Machine-learning estimates, not calculations

{"formula": "monoclinic HfO2", "case": "carbon–silicon defect pair (C_Hf–Si_O)", "xc": "ML-predicted HSE06", "remark": "shallow levels aren't counted", "(4+/2+) level relative to the valence band maximum [eV]": 2.61}
{"formula": "4H-SiC", "sg": "P63mc", "case": "Zn on C's site next to Zn on Si's site", "xc": "ML-estimated HSE06", "pair binding energy for Zn_C^+ + Zn_Si^0 → (Zn_C–Zn_Si)^+ (positive if bound) [eV]": 2.36}